Estimates for ideal, clean interfaces

When a Cr2AlC(0001)/Li(110) stack is calculated with ML-estimated r2SCAN+rVV10, the work of separation is 2.2 J/m².

When a ZnSe(100)/NbFeSb(100) stack is calculated with ML-estimated r2SCAN+rVV10, the work of separation is 1.8 J/m².

We ran ML-estimated r2SCAN+rVV10 on Im-3m W(111) on P6/mmm VB2(10-11) and found that its work of separation is 4.4 J/m².

When a MoN(11-20)/NdBO3(011) stack is calculated with ML-estimated r2SCAN+rVV10 (remark: this method failed a lab check: work of separation), the work of separation is 2 J/m².

We ran ML-estimated r2SCAN+rVV10 on a TbZn(100)/CaGeN2(001) stack (remark: this method failed a lab check: work of separation) and found that its work of separation is 2.8 J/m².

We ran ML-estimated r2SCAN+rVV10 on a CoPt(100)/cubic La(111) stack and found that its work of separation is 4.4 J/m².

We ran ML-estimated r2SCAN+rVV10 on a Hf2Si(101)/MoP(10-10) stack and found that its work of separation is 3.4 J/m².

We ran ML-estimated r2SCAN+rVV10 on a K(110)/TaN(10-11) (P-6m2) stack and found that its work of separation is 1 J/m².